Estimates from a network trained on simulations for real and hypothetical materials.

crystal	symmetry	system	functional	remark	result
ML MoS2 with an a-Mg0.7Hf0.3O1.3 overlayer	-	-	ML-r²SCAN with hybrid band edges	a learned potential made the glass; this method failed a lab check	CBO (Mg0.7Hf0.3O1.3 − MoS2) 3.05 eV
amorphous Ta2O5-PbO-La2O3 (38.8 mol% Ta2O5 and 10.4 mol% La2O3, balance PbO)	-	-	ML-r²SCAN	a learned potential made the glass	static dielectric constant ε_0 21.1
AsGaRh2	No. 26	-	ML-r²SCAN+rVV10	-	formation enthalpy -0.59 eV/atom
cubic TaN(100) on top of cubic Mg2Ge(110)	-	-	ML-r²SCAN+rVV10 with HSE06 band edges	this method failed a lab check	barrier height Φ_Bn 0.19 eV
Nb6PdPt	Pm-3	(211) surface	ML-RPBE	-	adsorption energy of OH calculated with the RPBE functional -1.73 eV
GdLaO3	No. 2	(-111) surface, from the bulk band edges	ML-r²SCAN	-	valence band maximum below the vacuum level 5.31 eV
I6InTl5	No. 12	-	ML-HSE	-	estimated band gap E_g 2.37 eV
Fe3SnB3Te7	C222	(011) surface	an ML model of the study of adsorption in HSE06+D4 (starting from r²SCAN+rVV10's structures)	-	energy change on oxygen adsorption using the HSE06 hybrid functional with Grimme's D4 dispersion 0.19 eV
amorphous Te0.5Hf0.5OxNy (N/(N+O) = 0.5)	-	-	ML-r²SCAN with HSE06's shift	a learned potential made the glass; this method failed a lab check	estimated optical gap E_opt from Tauc extrapolation 2.68 eV
amorphous Ge19In10Se71	-	-	ML-r²SCAN+rVV10	a learned potential made the glass	mass density ρ_m 4.49 g/cm3
amorphous Ge23S46Se31	-	-	ML-r²SCAN+rVV10	a learned potential made the glass	ΔE_form -0.15 eV/atom
Rh(001) on NaTaO3(010) (orthorhombic perovskite structure)	-	-	ML-r²SCAN+rVV10 with HSE06 band edges	-	barrier height Φ_Bn 0.67 eV
Cd2SeO	Pna21	-	ML-r²SCAN	-	formation enthalpy -0.91 eV/atom
MgCl2·12H2O	No. 14	-	ML-r²SCAN	-	static k value 5.28
Br12Ca5Pb	No. 12	-	ML-r²SCAN+rVV10	-	effective mass of a hole (m*_h) 2.78 m₀
Pb(111)/SnO2-terminated BaSnO3(001) (cubic perovskite type) interface	-	-	ML-r²SCAN+rVV10	this method failed a lab check	ideal work of separation 0.91 J/m^2